These notes report only estimates from a machine-learned model of what the named methods would give, not calculations or measurements. Some random noise has been added.

Estimated r2SCAN puts the segregation energy (negative when the best interface site is more stable than a site inside the semiconductor) for an interface between Mo3P and Si(111) containing Li at an interstitial site (remark: an idealized interface) at -0.6 eV.
With exchange and correlation described by estimated r2SCAN, the solute segregation energy (energy with the dopant at its preferred interface site less that with it in the semiconductor) for an extra Al atom between lattice sites sitting between the Zr2Si (relaxed from COD 2310931) film and the Ge(111) surface (remark: an idealized interface) is -3.98 eV.
This section concerns an interface between amorphous Ti0.8Si0.2O2 and SiGe(001) containing P occupying one Si site (remark: an idealized interface; a learned potential made the glass), whose best-site segregation energy (interface minus semiconductor interior) in estimated r2SCAN is -0.9 eV.
In the case of the C_i defect sitting between the YSe film and the Si(001) surface (remark: an idealized interface), the bulk-to-interface segregation energy from estimated r2SCAN is -1.9 eV.
Estimated r2SCAN predicts the dopant segregation energy (positive if the dopant prefers the semiconductor interior to every interface site) for a single W interstitial at the plane of contact between MoN and Si(001) (remark: an idealized interface) to be about -1.55 eV.
Method: estimated r2SCAN; property: energy of segregation (dopant at the optimal interface site minus dopant in the semiconductor); structure: Sc at an interstitial site at the interface of SiGe(001) with an overlayer of Pt2Si (ThH2 type) (remark: an idealized interface); value: -2.25 eV.
The estimated r2SCAN functional places the best-site segregation energy for one Sc atom in an interstitial position in the interfacial region of Ta2AlC (MAX phase)/Si(001) (remark: an idealized interface) at about -1.9 eV.
The interfacial segregation energy (energy at the preferred interface site, taking the semiconductor interior as zero) obtained with estimated r2SCAN for a single Al interstitial at the boundary between Si(111) and a film of ScPd3 (remark: an idealized interface) is -3.72 eV.
Estimated r2SCAN predicts the dopant segregation energy for an interface between LaCu2 and Si(111) containing Ge on a host lattice site (remark: an idealized interface) to be 0.2 eV.
Within estimated r2SCAN, the interfacial segregation energy for an extra Pd atom between lattice sites in the interfacial region of GdSi/SiGe(110) (remark: an idealized interface) comes to about -3.11 eV.
System: the Sc_i defect at the junction of Al and SiGe(001) (remark: an idealized interface); functional: estimated r2SCAN; segregation energy (best interface site versus semiconductor bulk, negative values favour pile-up): -2.9 eV.
